# Estimates from a network trained on simulations (not first-principles results)

| Compound | Symmetry | Method | Valence-band hole effective mass [m₀] |
|---|---|---|---|
| C8H10Mn3N8O10 | P21/c | ML-r2SCAN+rVV10 | 18.7 |
| tetragonal BrHgF4 | I4/mcm | ML-r2SCAN | 6.2 |